{"formula": "YIrAsO(001) slab", "sg": "P4/nmm, #129", "xc": "ML-r²SCAN", "surface energy [J/m^2]": 1.13}
{"formula": "YSn3–AlAs (001) interface", "xc": "ML-r²SCAN", "interfacial energy [J/m^2]": 0.12}
{"formula": "HfVN2(11-24) slab", "sg": "P63/mmc, #194", "xc": "ML-r²SCAN", "surface energy [J/m^2]": 1.76}
{"formula": "interface of YSc0.75Ga0.25O3 with KSbO3 grown on K0.5Ag0.5NbO3(001)", "xc": "an ML model of a dielectric-dependent hybrid with spin–orbit coupling", "remark": "this method failed a lab check", "conduction-band offset (second layer minus the first layer) [eV]": -4.04}
{"formula": "CuZn2S2I", "sg": "P3m1", "xc": "ML-HSE", "estimated VBM–CBM gap [eV]": 2.01}
{"formula": "InAl3Sb4", "sg": "P-43m, #215", "xc": "ML-r2SCAN+rVV10", "shear modulus [GPa]": 29.5}
{"formula": "Ag (001) on top of ReB2 (10−10)", "xc": "ML-r2SCAN+rVV10", "remark": "this method failed a lab check", "work of separation [J/m^2]": 2.72}
{"formula": "a-S0.37Te0.31Si0.2Zr0.12", "xc": "ML-r2SCAN with HSE06's shift", "remark": "a learned potential made the glass; this method failed a lab check", "estimated optical band gap (Tauc) [eV]": 1.24}
{"formula": "TiAlHC", "sg": "Pm, #6", "xc": "ML-r²SCAN", "shear modulus [GPa]": 99}
{"formula": "Sb on an a-Al2O3 substrate, with 4.5 interfacial O atoms per nm²", "xc": "ML-r²SCAN", "remark": "a learned potential made the glass", "work per unit area to separate the interface without relaxation [J/m^2]": 1.73}
{"formula": "SrFeCoSb2O9", "sg": "P3m1, #156", "xc": "ML-r2SCAN+U", "valence-band hole effective mass [m₀]": 6.5}
{"formula": "Ca2Ni5Sn2BPt3", "sg": "C2/m, #12", "xc": "ML-r²SCAN", "estimated VBM–CBM gap [eV]": 0.00}
{"formula": "CuAu4C(103) slab", "sg": "P4/mmm, #123", "xc": "an ML model of the study of adsorption in HSE06 (starting from r2SCAN+rVV10's structures)", "HSE06 adsorption energy of O [eV]": 1.37}
{"formula": "PbI2 (0001) (P63mc) [4H polytype] grown on ZnRh2O4 (110) (Fd-3m), lattice match 2", "xc": "ML-r2SCAN+rVV10 with HSE06 band edges", "valence-band offset (film minus the substrate) [eV]": -0.68}
{"formula": "Nd3CuGeSe7", "sg": "P63", "xc": "ML-r2SCAN+rVV10", "average electron effective mass [m₀]": 0.61}
{"formula": "amorphous SiO2/HfO2 with an oxide layer of 75% Mo and 25% Ta", "xc": "ML-r²SCAN", "remark": "a learned potential made the glass; this method failed a lab check; the HfO2 is largely crystalline", "V_th shift [V]": -0.265}